Machine-learning estimates, not calculations

With surrogate r2SCAN+rVV10, we obtain for cubic Ag(110) on top of tetragonal V3B2(201) an interface separation energy of 2.62 J m⁻².
Calculations on cubic YNiBi(110) on top of orthorhombic ZnCl2(010) with surrogate r2SCAN+rVV10 yield an interface separation energy of 1.21 J m⁻².
With surrogate r2SCAN+rVV10, we obtain for cubic Fe3O4(110) on top of tetragonal Sn(100) an interface separation energy of 0.94 J m⁻².
Calculations on hexagonal LaGa2(10-11) on top of orthorhombic Sn2S3(001) with surrogate r2SCAN+rVV10 (remark: this method failed a lab check: work of separation) yield an interface separation energy of 1.31 J m⁻².